Output of a DFT surrogate (not calculations):

ZrGe(CaO3)2 (R-3), (0001) facet
functional: ML-r2SCAN+rVV10
E_vac − E_VBM: 5.13 eV

MgScInTe4 (P4122), (100) surface
functional: ML-r2SCAN+rVV10
E_vac − E_VBM: 5.56 eV

Cs3Nd(AsO4)2 (P-3m1), (0001) facet
functional: ML-r²SCAN
remark: 4f levels left out
E_vac − E_VBM: 5.31 eV

Zr2SnO6 (Pc), (1 0 0) facet
functional: ML-r2SCAN+U
E_vac − E_VBM: 7.37 eV

CeOF2 (P6_3/mmc), (0001) facet
functional: ML-r2SCAN+rVV10
E_vac − E_VBM: 8.45 eV

Ca2TiGeO6 (P2_1/c), (0 1 1) facet
functional: ML-r²SCAN
E_vac − E_VBM: 5.64 eV

NaNbSnO5 (P2_1/c), (0 1 3) facet
functional: ML-r2SCAN+rVV10
E_vac − E_VBM: 6.45 eV

SrBeTi2O6 (Cmcm), (1 0 1) facet
functional: ML-r²SCAN
E_vac − E_VBM: 6.38 eV